Machine-learning estimates for materials that may not exist (not calculations):

When RhTaSe4 (Pmn21) is calculated with ML-r2SCAN+rVV10, the rigidity modulus is 22.4 GPa.